Estimated by a model fitted to DFT

polar orthorhombic HfO2, Lu_Hf-Nb_Hf complex / ML-predicted HSE06 / binding energy (positive if they attract) (Lu_Hf(-1) + Nb_Hf(+1) → Lu_Hf–Nb_Hf(0)) 0.27 eV
ZrO2 (P42/nmc), carbon migration by the interstitial mechanism, tetragonal, charge +2 / estimated r2SCAN / activation energy for migration 1.26 eV
zinc-blende SiGe (F-43m), first-neighbour pair formed by a vacancy left by a missing Si atom and a single C interstitial, an ordered alloy / ML-HSE06 / binding energy (positive if they attract) (between neutral defects) 2.43 eV
garnet Y3Al5O12, mobile interstitial La [+3] / ML-HSE06 / energy barrier for diffusion (excluding formation) 1.51 eV
4H-SiC (P6₃mc, #186), vanadium-for-Si substitution complexed with a F-for-Si substitution / ML-estimated HSE06 hybrid DFT / binding energy Eb (energy released on pairing) for (F_{Si}–vanadium_{Si})⁺³ from F_{Si}⁺² + vanadium_{Si}⁺¹ -0.09 eV
bixbyite In2O3, Be replacing an In atom paired with Cu in place of one In atom / surrogate HSE06 / binding energy of the neutral pair 0.86 eV
diamond cubic Si (Fd-3m), N_Si substitution paired with an extra, interstitial chromium atom / surrogate HSE06 (remark: shallow levels aren't counted) / ε(+1/0) referenced to the valence band edge 0.23 eV
diamond, complex of an aluminum atom occupying a carbon site and a cobalt interstitial / surrogate HSE06 (remark: shallow levels aren't counted) / transition level above valence band (+1/0) 0.41 eV
α-Al2O3, V_O-Be_i complex / ML-HSE06 (remark: shallow levels aren't counted) / E(+1/0) − E_VBM 6.19 eV
zircon, ZrSiO4, germanium replacing a zirconium atom paired with a zirconium interstitial / estimated HSE06 / binding energy with the Fermi level at the valence band's top 0.67 eV
wurtzite GaN, Ti on Ga's site next to interstitial Be / surrogate HSE06 / binding energy of the pair in charge state +3 -0.85 eV
bulk 2H-WS2, Be_W substitutional defect next to one C atom in place of a host S atom / ML-predicted HSE06 / binding energy of the pair in charge state -1 0.59 eV